Estimates, from a fitted model

For each compound: ML-estimated formation enthalpy per atom [eV/atom]; ML-estimated shear modulus [GPa]; ML-estimated volume per atom [Å^3]; ML-estimated thermal conductivity λ [W/(cm K)]; ML-estimated highest Γ-point phonon frequency [cm⁻¹]
Ca3In2N4 | -0.73 61 15.56 0.052 620
Zr3ReN7 | -1.1 116 11.18 0.09 870
Bi2S6O21 | -1.4 19.9 13.32 0.015 1300
LiSnF3 | -2.7 15.5 14.25 0.018 500
Mo2Ge | -0.16 104 14.97 0.13 320
Ca2NI0.9Br0.1 | -1.4 34.9 22.7 0.023 440
Ca2Nd2O5 | -3.5 60 14.97 0.020 590
Li5NbAg6S3O17 | -1.6 18.6 12.60 0.008 1100
Rb4Pr2CdBr12 | -2.0 8.0 35.0 0.0035 190
BiS0.13Se0.87I | -0.36 11.4 31.7 0.0058 230
TbCuSn | -0.62 51 21.5 0.058 190
CuS3 (I4_1/a) | -0.09 20.1 19.49 0.024 500
SeFe2 | -0.20 29.2 14.73 0.045 280
BaTe4 | -0.8 14.9 35.7 0.030 150
GdPd2 | -0.9 42.9 18.41 0.17 200
SnH2SO5 | -1.4 17.3 11.65 0.026 2600